Estimates for ideal, clean interfaces

grossite CaAl$_{4}$O$_{7}$(100) deposited on tetragonal MgF$_{2}$(101) by ML-estimated r²SCAN+rVV10 => work of separation 1 J/m2
fcc Rh(100) deposited on D0a TaNi$_{3}$(010) by ML-estimated r²SCAN+rVV10 => work of separation 5.2 J/m2
sulvanite-type Cu$_{3}$VSe$_{4}$(110) deposited on cubic Ge(110) by ML-estimated r²SCAN+rVV10 => work of separation 1 J/m2
orthorhombic Cu$_{2}$SnTe$_{3}$(101) deposited on cubic PbSe(111) by ML-estimated r²SCAN+rVV10 (remark: this method failed a lab check: work of separation) => work of separation 0.4 J/m2